According to ML-r²SCAN, PdAu3Zn4 (space group P63/mmc, hexagonal) has a universal anisotropy factor AU of 1.3.
According to ML-r²SCAN, Y3Pd2F (space group P3m1, trigonal) has a mass density of 6.5 g/cm3.
At the ML-r2SCAN+rVV10 shifted to the HSE06 gap level, CsK2LiBr4 (space group Cmcm, orthorhombic) shows a Δn at 589 nm of 0.006.
At the ML-r²SCAN level, Ra7Zr(BO3)6 (space group R-3, rhombohedral) (T = 300 K) shows a lattice component of thermal diffusivity of 0.5 mm²/s.
At the ML-r²SCAN level, Ca4ZnTa3N6 (space group Im-3m) shows a characteristic Debye temperature Θ of 507 K.
At the ML-r²SCAN level, Ra5(BO3)3Br (space group C2221, orthorhombic) shows a max. energy harvesting FoM of 0.6 GPa.
At the ML-r²SCAN level, GeTiN (space group P4/nmm, tetragonal) shows a total magnetic moment per atom of 0.00 μB per atom.
According to ML-r²SCAN, RbHf7TiVO19 (space group R-3c, rhombohedral) has an Eb (hole polaron) of 352 meV.